Machine-learning estimates, not calculations

P-3m1 Ta2C(01-11) on Pm-3m YMg(110)
functional: estimated r²SCAN+rVV10
interfacial work of separation: 2.68 J/m²

Ir₂Si (001) [Pnma] on top of dicobalt boride (101) [I4/mcm]
functional: estimated r²SCAN+rVV10
interfacial work of separation: 4.05 J/m²

Re(0001) on TaN-ended Ta2N(11−21) (ε-Fe2N structure)
functional: estimated r²SCAN+rVV10
remark: this method has passed no lab check, and failed one on pairs that react
interfacial work of separation: 4.67 J/m²

Hf₃Al₃C₅ (0001) [P6₃/mmc] on top of titanium disilicide (010) [Fddd]
functional: estimated r²SCAN+rVV10
interfacial work of separation: 2.54 J/m²

HoTl (100) [Pm3̄m] on top of barium hexafluorotitanate (101̄0) [R3̄m]
functional: estimated r²SCAN+rVV10
remark: this method failed a lab check: work of separation
interfacial work of separation: 1.78 J/m²

P-3m1 CaCd2P2(10-11) on P-3m1 CaMg2As2(10-11)
functional: estimated r²SCAN+rVV10
interfacial work of separation: 1.44 J/m²

bismuth oxybromide (001) [P4/nmm] on top of Ca₃Ti₂O₇ (100) [Cmc2₁]
functional: estimated r²SCAN+rVV10
interfacial work of separation: 0.43 J/m²

yttrium (0001) deposited on beryllium aluminate (101)
functional: estimated r²SCAN+rVV10
remark: this method failed a lab check: a work of adhesion's change between two substrates
interfacial work of separation: 2.16 J/m²

Nb₂Se (001) [C2/m] on top of zinc hexafluorostannate (011̄2) [R3̄]
functional: estimated r²SCAN+rVV10
remark: this method failed a lab check: work of separation
interfacial work of separation: 0.7 J/m²

Pnma IrSi(010) on Fm-3m Rh(110)
functional: estimated r²SCAN+rVV10
interfacial work of separation: 4.26 J/m²

hafnium (0001) [P6₃/mmc] on top of ditantalum silicide (101) [I4/mcm]
functional: estimated r²SCAN+rVV10
interfacial work of separation: 4.28 J/m²

CuZn(110) on LaOBr(001) (matlockite structure)
functional: estimated r²SCAN+rVV10
remark: this method failed a lab check: a work of adhesion's change between two substrates
interfacial work of separation: 0.27 J/m²

NdZn (110) [Pm3̄m] on top of molybdenum diselenide (0001) [P6₃/mmc]
functional: estimated r²SCAN+rVV10
remark: this method failed a lab check: work of separation
interfacial work of separation: 1.07 J/m²

zirconium carbide (100) [Fm3̄m] on top of manganese aluminum (001) [P4/mmm]
functional: estimated r²SCAN+rVV10
interfacial work of separation: 2.95 J/m²

ZrPtGe (001) [Pnma] on top of germanium (110) [Fd3̄m]
functional: estimated r²SCAN+rVV10
remark: this method failed a lab check: work of separation
interfacial work of separation: 2.29 J/m²

Ti₂InN (0001) [P6₃/mmc] on top of tin monoxide (001) [P4/nmm]
functional: estimated r²SCAN+rVV10
remark: this method failed a lab check: work of separation
interfacial work of separation: 1.82 J/m²

Im-3m Li(100) on P42/mnm MgH2(100)
functional: estimated r²SCAN+rVV10
remark: this method failed a lab check: work of separation
interfacial work of separation: 0.6 J/m²

yttrium scandate (001) [Pnma] on top of thallium bismuth sulfide (101̄4) [R3̄m]
functional: estimated r²SCAN+rVV10
interfacial work of separation: 0.99 J/m²

cerium (001) deposited on lithium gallate (100)
functional: estimated r²SCAN+rVV10
remark: this method failed a lab check: a work of adhesion's change between two substrates
interfacial work of separation: 2.4 J/m²

AgMg (110) deposited on zinc gallate (001)
functional: estimated r²SCAN+rVV10
remark: this method failed a lab check: a work of adhesion's change between two substrates
interfacial work of separation: 1.28 J/m²

osmium (0001) [P6₃/mmc] on top of Pt₂Si₃ (0001) [P6₃/mmc]
functional: estimated r²SCAN+rVV10
interfacial work of separation: 3.39 J/m²

I41/amd Sn(101) on Fm-3m InTe(100)
functional: estimated r²SCAN+rVV10
interfacial work of separation: 0.76 J/m²

chromium monoboride (021) [Cmcm] on top of titanium trisulfide (001) [P2₁/m]
functional: estimated r²SCAN+rVV10
remark: this method failed a lab check: work of separation
interfacial work of separation: 3.55 J/m²

zirconium monosilicide (001) [Cmcm] on top of dysprosium dihydride (111) [Fm3̄m]
functional: estimated r²SCAN+rVV10
interfacial work of separation: 1.78 J/m²